Surrogate-model predictions

Ta5B6 (111) (Cmmm)/CoAl (100) (Pm-3m) interface / estimated r2SCAN+rVV10 / W_sep 5.49 J m-2